## NpO<sub>2</sub>Br (space group P2<sub>1</sub>/m)
ML-r2SCAN+rVV10 results
elastic shear modulus: 25.0 GPa

## Na3AsS3 (space group P213)
ML-r2SCANh results
low-frequency dielectric constant: 9.3

## W3Sb2O12 (space group P1)
ML-r2SCAN+U results
predicted electronic band gap: 2.85 eV

## RbGaH3 (space group Imm2), (051) surface, from the bulk band edges
ML-DFT-HSE06 results
E<sub>vac</sub> − E<sub>VBM</sub>: 5.38 eV

## Ni<sub>7</sub>Zn<sub>6</sub>Ge<sub>2</sub> (space group Fd-3m), (110)-oriented surface
an ML model of the study of adsorption in HSE06+D4 (starting from r2SCAN's structures) results
NH<sub>3</sub> adsorption energy (HSE06+D4): -0.98 eV

## Ir (space group Fm-3m), single niobium impurity atom
ML-DFT-r2SCAN results
solution energy relative to the elemental solute: -2.17 eV

## glassy Hf<sub>0.53</sub>La<sub>0.26</sub>Al<sub>0.21</sub>O<sub>0.575</sub>N<sub>0.794</sub>
ML-r2SCAN with HSE06's shift results
remark: a learned potential made the glass; this method failed a lab check
predicted optical gap E<sub>opt</sub> from Tauc extrapolation: 3.24 eV

## SrZrN<sub>2</sub> (space group R-3m), (0001)-oriented surface
ML-DFT-r2SCAN results
E<sub>vac</sub> − E<sub>VBM</sub>: 1.99 eV

## Sr<sub>6</sub>CaHf(BSe<sub>3</sub>)<sub>6</sub> (space group R-3), missing Se atom (v<sub>Se</sub>)
ML-DD-RSH-CAM results
remark: further charges may be stable
charge-state transition level (0/-) referenced to the VBM: 3.03 eV

## BaSn<sub>3</sub>Ge (space group Cm)
ML-DFT-r2SCAN results
plasma frequency ω<sub>p</sub>: 4.03 eV

## ordered Mg<sub>0.5</sub>Zn<sub>0.5</sub>Te (space group P-4m2)
ML-DFT-r2SCAN results
bulk modulus B<sub>0</sub>: 42.9 GPa

## In0.1875Al0.8125As/Zn0.75Mg0.25S0.75Te0.25 on Si0.25Ge0.75(001)
ML-HSE06 + SOC results
remark: this method failed a lab check
CBO (second layer relative to the first layer): -0.04 eV

## Co<sub>2</sub>NbIn (space group Fm-3m), (111)-oriented surface
ML-r2SCAN+rVV10 results
E<sub>surf</sub>: 2.71 J/m2

## a-Si<sub>2</sub>Ta<sub>2</sub>O<sub>9</sub>/GaN insulator-semiconductor interface
ML-r2SCAN with hybrid band edges results
remark: a learned potential made the glass; this method failed a lab check
CBO (insulator relative to the semiconductor): 1.89 eV

## Zr3Zn9S10O5 (space group C2/m)
ML-r2SCAN+rVV10 results
electron effective mass: 1.07 m0

## glassy Ge<sub>39</sub>Te<sub>14</sub>S<sub>47</sub>
ML-r2SCAN+rVV10 results
remark: a learned potential made the glass
Young modulus: 23.3 GPa